Rough figures, taken from calculations and perturbed at random.

Result for Si on B's site next to interstitial H in cubic BAs (F-43m), approximate HSE06 level, binding energy (neutral defects, energy released on pairing): about 2.37 eV.
The entry for the V(O)–Ti(In) pair in c-indium sesquioxide records the approximate r2SCAN lowest total energy found for defects 4.34 Å apart minus that of the nearest pair in the +3 charge state as about 0.43 eV.
Here the ΔE_seg per defect for a Σ = 13 (510) molybdenum grain boundary with S inserted in cavity 1 and a second S in place of the tightly packed Mo atom is given by approximate r²SCAN (Ansatz, relaxing) as about -2.57 eV.
Approximate r2SCAN puts the 3D migration energy Em (upper bound) for Hf diffusing interstitially in rhombohedral yttrium oxide fluoride (q=+2, unpaired electrons: 2) (remark: If the spin changes on the way, to 0 unpaired electrons, the barrier in r2SCAN could be as low as 3.91 eV) at 4.35 eV.
The approximate r²SCAN+rVV10 result for the interface separation energy of a cubic BeS(100)/tetragonal HgCdTe2(100) [zincblende (110)] junction is 0.43 J m-2.
For Al0.4375Ga0.5625P/AlAs0.0625P0.9375, strained to Al0.3125Ga0.6875P (001), approximate HSE06 with spin–orbit coupling gives the VBO (Al0.4375Ga0.5625P relative to AlAs0.0625P0.9375) as 0.28 eV.
Note on Ga diffusing interstitially in rutile germanium oxide (q=+3): migration barrier along [0 0 1] with approximate HSE06 is about 0.12 eV.
Based on approximate r²SCAN+rVV10 with HSE06 band edges, the ΦBn for Ta(110)/BeAl2O4(100) (olivine type) is estimated at about 4.3 eV.
In the approximate PBE0 description of the Al(Zn)–Ag(Zn) pair in zinc monoxide, the (0/+) charge transition level above the VBM is about 1.27 eV.
System: In0.75Ga0.25As0.375P0.625/In0.625Ga0.375As0.5P0.5, strained to GaAs (001); functional: approximate HSE06 with spin–orbit coupling; VBO (In0.75Ga0.25As0.375P0.625 relative to In0.625Ga0.375As0.5P0.5): about -0.11 eV.
